| formula | space group | theory | result |
|---|---|---|---|
| LaCu3 | Pm-3n | ML-r²SCAN | reflectivity at 650 nm 60.3 % |
| SrRhGe | P4/nmm, No. 129 | ML-r²SCAN | phonon contribution to the Helmholtz free energy (T = 100 K) 21.1 meV per atom |